Rough figures, taken from calculations and perturbed at random.

Note that the approximate HSE06 charge-state transition level (0/1-) referenced to the VBM for C on O's site next to Ge on Si's site in alpha-quartz SiO2 (P3221) (remark: C_O–Ge_Si can rearrange into a lower defect) is 4.66 eV.
For P4/nmm PrOBr(001) on Imma Zn2SnO4(010) [spinel (110)] (remark: 4f levels left out), we find the approximate r2SCAN+rVV10 with HSE06 band edges conduction band offset E_c(PrOBr) − E_c(Zn2SnO4) to be 1.3 eV.
For reference, the approximate r2SCAN upper bound on the 3D migration barrier for interstitial tungsten diffusion in 4H-SiC (P63mc, no. 186, charge state 0) is 3.78 eV.
Q: What is the approximate r2SCAN binding energy E_b for (Mg(Ga)–Ga(i))^2+ from Mg(Ga)^1- + Ga(i)^3+ (energy released on pairing) for the magnesium-gallium pair (Mg(Ga)–Ga(i)) in GaN (remark: Mg_Ga–Ga_i(+2) has rearranged away from the named sites)? A: 3.75 eV.
As for interstitial chromium diffusion in ordered ferroelectric HfZrO4 (Pc, no. 7, charge state 0, unpaired electrons: 2) (remark: If the spin changes on the way, to 4 unpaired electrons, the barrier in r2SCAN could be as low as 1.94 eV; If the spin changes on the way, to 4 unpaired electrons, the barrier in HSE06 could be as low as 1.79 eV), the upper-bound estimate of the (0 1 0) in-plane migration energy barrier with approximate r2SCAN comes out at 2.61 eV.
[approximate HSE06] The binding energy E_b for neutral defects (energy released on pairing) for the boron-platinum pair (B(Si)–Pt(Si)) in Si is 0.22 eV.
For the phosphorus-vacancy pair (P(Si)–V(Si)) in alpha-quartz SiO2, we find the approximate HSE06 binding energy E_b for neutral defects (energy released on pairing) to be 4.58 eV.
